1. orthorhombic LiC (101) on top of chalcopyrite CaGeN₂ (001): ML-r²SCAN+rVV10 with HSE06 band edges valence offset (film less substrate) -2.01 eV
2. Fm-3m Li2S(111) on P-3m1 CaMg2As2(10-11): ML-r²SCAN+rVV10 with HSE06 band edges valence offset (film less substrate) -2.08 eV
3. P-3m1 La2O2Se(01-11) on I4/mmm Pr2O2Te(103): ML-r²SCAN+rVV10 with HSE06 band edges (remark: 4f levels left out) valence offset (film less substrate) -1.00 eV
4. cubic PbSe (110) on top of β-SiB₃ (010): ML-r²SCAN+rVV10 with HSE06 band edges valence offset (film less substrate) 0.87 eV
5. zircon-type TbAsO₄ (100) on top of trigonal SrMg₂N₂ (0001): ML-r²SCAN+rVV10 with HSE06 band edges (remark: 4f levels left out) valence offset (film less substrate) -3.80 eV
6. cubic BaSe (100) on top of InSe (0001) [P6₃/mmc]: ML-r²SCAN+rVV10 with HSE06 band edges valence offset (film less substrate) 0.70 eV
7. tetragonal HfO₂ (100) on top of trigonal CaZn₂As₂ (0001): ML-r²SCAN+rVV10 with HSE06 band edges valence offset (film less substrate) -3.87 eV
8. hexagonal WS₂ (0001) on top of cubic Gd₂O₃ (110): ML-r²SCAN+rVV10 with HSE06 band edges (remark: 4f levels left out) valence offset (film less substrate) 0.58 eV
9. cubic CaO (100) on top of tetragonal Si₃Ge (112) [diamond structure (110)]: ML-r²SCAN+rVV10 with HSE06 band edges valence offset (film less substrate) -3.18 eV
10. cubic NbRuSb (100) on top of orthorhombic SiSe₂ (110): ML-r²SCAN+rVV10 with HSE06 band edges valence offset (film less substrate) 1.53 eV
11. sillenite Bi₁₂GeO₂₀ (110) on top of hexagonal InGaO₃ (0001): ML-r²SCAN+rVV10 with HSE06 band edges valence offset (film less substrate) 1.24 eV
12. I4/mmm K2HgO2(001) on Fdd2 Au2O3(110): ML-r²SCAN+rVV10 with HSE06 band edges valence offset (film less substrate) -0.05 eV
13. PbFCl-type NdOCl (001) on top of cubic SiGe (110): ML-r²SCAN+rVV10 with HSE06 band edges (remark: 4f levels left out) valence offset (film less substrate) -2.98 eV
14. Imma Ca3GeO(121) on F-43m InAs(100): ML-r²SCAN+rVV10 with HSE06 band edges valence offset (film less substrate) 0.86 eV
15. trigonal GeO₂ (10-10) on top of cubic MgAl₂O₄ (110): ML-r²SCAN+rVV10 with HSE06 band edges valence offset (film less substrate) -0.78 eV
16. trigonal SrMg₂N₂ (0001) on top of rhombohedral RbLaO₂ (10-14): ML-r²SCAN+rVV10 with HSE06 band edges valence offset (film less substrate) 2.10 eV